Machine-learning estimates, not calculations

* P-6m2 ZrTe(10-11) on Pbcm PbO(100): surrogate r2SCAN+rVV10 (remark: this method failed a lab check: work of separation) W_sep 0.76 J/m2
* SrS(100) (Fm-3m) grown on LaAsTe(101) (Pnma): surrogate r2SCAN+rVV10 W_sep 0.6 J/m2
* Pm-3m LaZn(100) on Pnma SrIn2O4(001): surrogate r2SCAN+rVV10 (remark: this method failed a lab check: work of separation) W_sep 2.24 J/m2
* BiVO₄(001) (Pbcn) grown on RbSmSe₂(10-14) (R-3m): surrogate r2SCAN+rVV10 W_sep 0.66 J/m2
* LaPd₃(111) (Pm-3m) grown on Cr₂AlC(0001) (P6₃/mmc): surrogate r2SCAN+rVV10 W_sep 3.22 J/m2
* Co₂FeAl(110) (Fm-3m) grown on NbN(10-12) (P-6m2): surrogate r2SCAN+rVV10 W_sep 3.9 J/m2
* Pd₃Sn(100) (Pm-3m) grown on Pt(111) (Fm-3m): surrogate r2SCAN+rVV10 W_sep 3.62 J/m2
* P4/nmm TaMoN(001) on Imma SiB3(100): surrogate r2SCAN+rVV10 (remark: this method failed a lab check: work of separation) W_sep 2.72 J/m2
* Hf₃Si₂(110) (P4/mbm) grown on InAs(110) (F-43m): surrogate r2SCAN+rVV10 (remark: this method failed a lab check: work of separation) W_sep 2.62 J/m2
* interface between Ir(111) and molybdenum disilicide-structured MoSi₂(101): surrogate r2SCAN+rVV10 (remark: this method has passed no lab check, and failed one on pairs that react) W_sep 4.46 J/m2
* interface between CuPd(110) and B-terminated rhenium diboride-structured ReB₂(0001): surrogate r2SCAN+rVV10 (remark: this method has passed no lab check, and failed one on pairs that react) W_sep 2.99 J/m2
* Cd(10-11) (P6₃/mmc) grown on BaNbO₃(110) (Pm-3m): surrogate r2SCAN+rVV10 W_sep 0.93 J/m2
* P4/mmm TiAl(001) on Pnnm In4Se3(010): surrogate r2SCAN+rVV10 (remark: this method failed a lab check: work of separation) W_sep 2.03 J/m2
* LaRh(001) (Cmcm) grown on ZrSiSe(001) (P4/nmm): surrogate r2SCAN+rVV10 W_sep 1.31 J/m2
* Pnma NiGe(001) on P4/mmm K2PdCl4(100): surrogate r2SCAN+rVV10 (remark: this method failed a lab check: work of separation) W_sep 0.3 J/m2
* F-43m BAs(110) on F-43m LiZnN(110): surrogate r2SCAN+rVV10 W_sep 2.64 J/m2